# Neural-network predictions for real and hypothetical materials

Calculations on glassy As₂₂Si₁₈Se₆₀ with an ML model of a learned potential yield a density of 3.6 g/cm³.

Calculations on Rb2NdPuBr6Cl3 (Pm) with ML-r²SCAN+rVV10 yield a mean electron mass of 20 m_e.

With ML-r²SCAN, we obtain for RaGa2GeS6 (P-4) a mean electron mass of 0.9 m_e.

With ML-r²SCAN, we obtain for tetragonal CsAgMgS₂ (I-4m2) a mean electron mass of 0.3 m_e.

Calculations on ZnSeO3 (Pnma) with ML-DD-r²SCANH with spin-orbit coupling yield an estimated band gap of 6.1 eV.

With ML-r²SCAN with HSE06 band edges, we obtain for Hf3Ge2 on β-Ga2O3(010) (remark: this method failed a lab check) an electron barrier of 0.1 eV.

With ML-r²SCAN+rVV10, we obtain for amorphous Te45Pb35Zn20 oxide (remark: a learned potential made the glass) a Young's modulus of 35 GPa.

Calculations on Si0.5Ge0.5/Si0.75Ge0.25 on Si(001) with ML-HSE06 + spin-orbit coupling (remark: this method failed a lab check) yield an electron barrier from the first layer into the second of -0.1 eV.

With ML-r²SCAN+rVV10, quasi-harmonic to first order, we obtain for monoclinic Bi₂O(PuO₃)(PuO₄) (C2/c) a mean linear thermal expansion at 300 K by r2SCAN of 9 10⁻⁶/K.

Calculations on amorphous Bi51In49 oxide with ML-r²SCAN+rVV10 (remark: a learned potential made the glass) yield a Young's modulus of 61 GPa.

Calculations on a SiGe channel with an a-Al₀.₈B₀.₂O₁.₅ dielectric with ML-r²SCAN with hybrid band edges (remark: a learned potential made the glass; this method failed a lab check) yield an electron barrier of 2.4 eV.

With ML-DD-RSH-CAM, we obtain for interstitial Sr in SrCdS2 (P63mc) (remark: further charges may be stable) a transition level above valence band (+1/0) of 3.2 eV.